Output of a DFT surrogate for possibly hypothetical materials

We ran an ML model of the study of adsorption in HSE06 (starting from r2SCAN+U's structures) on the (11-20) surface of MgO (P63mc) and found that its CO adsorption energy (HSE06) is -0.64 eV.

When the Ni₅SiSb(010) surface (Cmcm, no. 63) is calculated with ML-RPBE, the energy of adsorption of OH (GGA-RPBE) is 0.85 eV.

We ran ML-RPBE on the NbAl₂C₃(101̄7) surface (R3̄m, no. 166) and found that its RPBE-calculated hydrogen adsorption energy ΔE_H* is -0.95 eV.

When the CaCd₃S₄(010) surface (Pmc2₁, no. 26) is calculated with ML-RPBE, the RPBE-calculated hydrogen adsorption energy ΔE_H* is 1.19 eV.

We ran an ML model of the study of adsorption in HSE06 (starting from r2SCAN's structures) on the (210) surface of DyCu4Pd (F-43m) and found that its adsorption energy E_ads of H at the HSE06 level is -0.68 eV.

We ran ML-r²SCAN on the (0001) surface of Mn3CrSe6 (R-3) and found that its adsorption energy E_ads of Cl at the r2SCAN level is -0.68 eV.

When the GaGe₂(101) surface (Pnnm, no. 58) is calculated with ML-RPBE, the RPBE-calculated hydrogen adsorption energy ΔE_H* is 0.15 eV.

We ran an ML model of the study of adsorption in HSE06+D4 (starting from r2SCAN's structures) on the CaPd₄Si₃(102) surface (P4/mmm, no. 123) and found that its E_ads of OH (HSE06+D4) is -1.37 eV.